Machine-learning estimates, not calculations

compound; symmetry; case; functional; result
sapphire (aluminum(III) oxide); -; titanium-for-aluminum substitution complexed with a sulfur-for-oxygen substitution (TiAl–SO); surrogate HSE06; binding energy (positive if they attract) (S_O(+4) + Ti_Al(+1) → S_O–Ti_Al(+5)) -1.22 eV
hexagonal lanthanum sesquioxide; -; zirconium-for-lanthanum substitution complexed with a titanium-for-lanthanum substitution (ZrLa–TiLa); estimated HSE06; binding energy (positive if they attract) (between neutral defects) 0.67 eV
molybdenite (moly disulfide); P6₃/mmc; nitrogen interstitial complexed with the lithium interstitial (Nᵢ–Liᵢ); ML-HSE06; binding energy (positive if they attract) (Li_i(+1) + N_i(0) → Li_i–N_i(+1)) 0.39 eV
alpha-quartz silicon(IV) oxide; -; hydrogen interstitial complexed with a silver-for-silicon substitution (Hᵢ–Ag_Si); estimated HSE06; binding energy (positive if they attract) (between neutral defects) 6.39 eV